These calculated values have been blurred a little, so none is exact

* HfO2 (Pca21), substitutional Mg on the Hf sublattice next to an extra, interstitial H atom: approximate HSE06 (remark: the host may rearrange around Mg_Hf–H_i(+1)) thermodynamic charge transition level (+1/-1) from the valence band 0.75 eV